Au (I4/mmm), dilute Ru solute / ML-r²SCAN / heat of solution from its element 1.39 eV
Mn (I-43m), dilute limit of Bi doping / ML-r²SCAN / heat of solution from its element 0.65 eV